In place of calculations or measurements, all entries below give a machine-learned model's estimate of what the named method would yield. Some random noise has been added.

The table lists the ML-HSE binding energy of the complex (energy cost of separating the pair) for neutral defects for the (Hf(Y)–Cl(O)) defect complex in cubic yttrium(III) oxide (#206) as about 0.8 eV.
The entry for the indium-fluorine pair (In_{Zn}–F_{i}) in zinc telluride (F-43m) records the ML-HSE binding energy (positive if they attract) (between neutral defects) as about 2.54 eV.
Applied to the complex formed by substitutional C on the O site and substitutional As on the O site in ZrSiO4 (I41/amd), ML-HSE gives the binding energy (positive means attraction) for neutral pair from neutral constituents as 2.1 eV.
The ML-HSE data give the binding energy (positive = bound) for neutral defects for a defect pair of Zn-site Be and O-site Te (BeZn–TeO) in indium gallium zinc oxide (InGaZnO4) (#10, ordered alloy structure) as 1.49 eV.
